Neither calculated nor measured, every value below is a machine-learned model's estimate of what the named method would find. Some random noise has been added.

Our ML-predicted HSE06 estimate of the cumulative binding energy for the vacancy-dopant cluster P3SbV in α-germanium (remark: all defects neutral) is about 6.2 eV.
The table lists the ML-predicted HSE06 incremental binding energy (separate cluster and interstitial minus the combined complex, all neutral) for an extra Mn atom between lattice sites trapped by a vacancy decorated with three Mg on adjacent substitutional sites in Si as about 2.7 eV.
Q: What is the ML-predicted HSE06 pair binding energy (positive means attraction) for neutral pair from neutral constituents for vanadium on a lattice site next to an interstitial scandium atom in Si? A: 1.9 eV.
Checked the ML-predicted HSE06 binding energy E_b (> 0 is attractive) for neutral pair from neutral constituents for C on Ge's site next to Na on Ge's site in zinc-blende SiGe (F-43m, an ordered alloy) and got 0.56 eV.
Our ML-predicted HSE06 estimate of the interstitial trapping energy (energy before capture minus energy after, neutral charge states throughout) for diamond cubic Si (Fd-3m) containing Hf at an interstitial site attached to the vacancy-centred C2V cluster is 5.5 eV.
The total binding energy (neutral cluster relative to all its separate neutral parts, positive if bound) for a vacancy whose nearest neighbours include one In and one Al in diamond-cubic Ge (#227), according to ML-predicted HSE06, is 1.6 eV.
Within ML-predicted HSE06, the complex binding energy (> 0 is attractive) for neutral defects for the complex formed by an interstitial cobalt atom and substitutional cobalt on the silicon site (Coᵢ–Co_Si) in zinc blende Si₀.₅Ge₀.₅ (F4̄3m, alloy in an ordered configuration) comes to about 1.8 eV.
Note on the complex formed when one Zr atom in an interstitial position joins a single AlV defect in germanium (Ge): trapping energy (energy released when the neutral cluster binds one more neutral interstitial) with ML-predicted HSE06 is 2.6 eV.
Within the ML-predicted HSE06 approximation, the binding energy (positive if they attract) (between neutral defects) for the (As(Si) + Alᵢ) complex in zinc-blende SiGe (an ordered alloy) takes the value 0.6 eV.
Property: complex binding energy (positive means attraction) for neutral defects; system: a Cd substitutional adjacent to a Ru substitutional in diamond cubic Si (Fd-3m); ML-predicted HSE06 value: 0.3 eV.
